Estimates from a network trained on simulations for real and hypothetical materials (not first-principles results).

ML-RPBE run on CdBa4O5 (space group C2/m), (201) surface finished: adsorption energy of C by RPBE = 4.11 eV
an ML model of the study of adsorption in HSE06+D4 (starting from r2SCAN's structures) run on Lu2Ru2O7 (space group Fd-3m), (211) surface finished: adsorption energy of OH by HSE06+D4 = -0.87 eV
an ML model of the study of adsorption in HSE06 (starting from r2SCAN's structures) run on TiMgZn₂(331) (space group F4̄3m) finished: adsorption energy of N by HSE06 = -2.09 eV
an ML model of the study of adsorption in HSE06+D4 (starting from r2SCAN+rVV10's structures) run on Hf₉In₅GaPd₂₁(001) (space group P4/mmm) finished: adsorption energy of C by HSE06+D4 = 3.64 eV
ML-RPBE run on PrFeN₂(201) (space group Pmmn) finished: adsorption energy of OH by RPBE = -0.82 eV
ML-DFT-r2SCAN run on Zr₆CoSn₂(112̄1) (space group P6̄2m) finished: adsorption energy of H by r2SCAN = -1.37 eV
ML-DFT-r2SCAN run on Ba5W4O15 (space group R-3m), (0001) surface finished: adsorption energy of CH3 by r2SCAN = 1.37 eV
ML-RPBE run on YO(OH) (space group P2₁/m), (010) surface plane finished: adsorption energy of S by RPBE = 0.92 eV
an ML model of the study of adsorption in HSE06+D4 (starting from r2SCAN's structures) run on CeNb2O7 (space group Pa-3), (211) surface finished: adsorption energy of H by HSE06+D4 = -1.21 eV
ML-RPBE run on Mn₅Ga₂Ni(110) (space group I4/mmm) finished: adsorption energy of N by RPBE = -0.84 eV
ML-DFT-r2SCAN run on Sm2ZrS5 (space group Pnma), (011) surface finished: adsorption energy of F by r2SCAN = -0.44 eV
ML-DFT-r2SCAN run on Cr₂Te₉WO₃₆(001) (space group P1̄) finished: adsorption energy of H by r2SCAN = -2.32 eV
an ML model of the study of adsorption in HSE06+D4 (starting from r2SCAN's structures) run on CoAuZn5 (space group C2/c), (22-1) surface finished: adsorption energy of CO by HSE06+D4 = -1.76 eV
an ML model of the study of adsorption in HSE06+D4 (starting from r2SCAN+rVV10's structures) run on Sc2B4O9 (space group P-3c1), (01-12) surface finished: adsorption energy of CO by HSE06+D4 = -0.46 eV
an ML model of the study of adsorption in HSE06+D4 (starting from r2SCAN's structures) run on CaLaMgAl (space group F-43m), (110) surface finished: adsorption energy of OH by HSE06+D4 = -2.34 eV
ML-DFT-r2SCAN run on Ti₂TaMoW₄(0001) (space group P6̄m2) finished: adsorption energy of NH3 by r2SCAN = -1.22 eV
ML-RPBE run on PdSe₃(001) (space group C2/m) finished: adsorption energy of H by RPBE = 0.49 eV
ML-DFT-r2SCAN run on L21 Co₂VAl(210) finished: adsorption energy of S by r2SCAN = -3.14 eV
ML-DFT-r2SCAN run on Al₇C₃N₃(0001) (space group P6₃mc) finished: adsorption energy of H by r2SCAN = 0.51 eV
ML-DFT-r2SCAN run on Mg₅RhAg(131) (space group Cmcm) finished: adsorption energy of O by r2SCAN = -1.86 eV
ML-RPBE run on Sr6AuTe5 (space group P-3m1), (01-14) surface finished: adsorption energy of CH3 by RPBE = 0.68 eV
ML-DFT-r2SCAN run on AmY₃O₆(213̄1) (space group R3̄) finished: adsorption energy of H by r2SCAN = -0.71 eV
ML-RPBE run on Tb₂Re₃Si₅(110) (space group P4/mnc) finished: adsorption energy of C by RPBE = 1.72 eV
ML-RPBE run on Ag₂CoGeSe₂S₂(001) (space group P2₁) finished: adsorption energy of CO by RPBE = -0.27 eV
an ML model of the study of adsorption in HSE06+D4 (starting from r2SCAN's structures) run on Ti₃Sn(100) (space group P4₂/n) finished: adsorption energy of O by HSE06+D4 = -3.41 eV
an ML model of the study of adsorption in HSE06 (starting from r2SCAN's structures) run on Na4Ba3P4 (space group Immm), (100) surface finished: adsorption energy of S by HSE06 = -1.93 eV
ML-RPBE run on Ca₉As₂Se₆(100) (space group Cmcm) finished: adsorption energy of H by RPBE = 0.55 eV
ML-BEEF-vdW, on RPBE's structures run on La₂YP₂(211) (space group P4/mbm) finished: adsorption energy of H by BEEF-vdW = -0.95 eV
an ML model of the study of adsorption in HSE06 (starting from r2SCAN's structures) run on DyAgSb₂(001) (space group P4/nmm) finished: adsorption energy of H by HSE06 = 0.00 eV
ML-DFT-r2SCAN run on NaCr₂Te₄(0001) (space group R3̄m) finished: adsorption energy of OH by r2SCAN = 1.15 eV
an ML model of the study of adsorption in HSE06+D4 (starting from r2SCAN's structures) run on PrTa9V9WC5 (space group P-4m2), (001) surface finished: adsorption energy of CO by HSE06+D4 = -1.97 eV
ML-RPBE run on BTe₂As₃Pd₃(100) (space group P2₁3) finished: adsorption energy of H by RPBE = -0.06 eV